Estimates, from a fitted model

Columns: ML-estimated modulus of compression [GPa]; ML-estimated highest phonon frequency [cm^-1]; ML-estimated thermal conductivity k [W/(cm K)]
CrI2.8Br0.2 = 17.9 250 0.009
Mg3Sm0.995Sb0.0796Bi0.9154Te0.01 = 47.3 250 0.046
Gd1 O6 Os1 Sn2 = 152 730 0.040
C4 Ga1 Sn1 Ti6 = 166 690 0.27
Sc0.75Ta0.25Co2 = 159 330 0.16
Br2 O1 Ru1 = 28.8 650 0.031
Nd5 O17 V5 = 171 730 0.023
Cd2CuS3 = 67 330 0.030
Zr6Al3C5 = 152 630 0.24
Zr3GaBN = 161 630 0.16
V0.05Hf0.95C0.967 [#225] = 243 550 0.26
Ge1 Rb2 = 12.9 180 0.0068
V0.2Mn0.8B2 = 208 920 0.31
H3 Tb1 = 85 1500 0.062
Ca3 Cd1 O9 V2 = 92 870 0.024
Ba3 S6 Se1 = 37.4 460 0.012
H2 Ni1 O6 Se2 = 43.9 1700 0.021
Ti0.95Ge0.05O2 = 202 830 0.054
Au2 C4 Mg1 Sn4 [#180] = 65 930 0.079
Hf0.12Nb2.88S4 = 109 430 0.027
SiFeCl6 = 15.9 530 0.012
Ag1 Ga1 Na2 O3 = 61 700 0.020
C1 Ga1 Nb1 Ti1 = 183 640 0.26
La4.8Pr0.2Ti5O17.05 = 145 800 0.015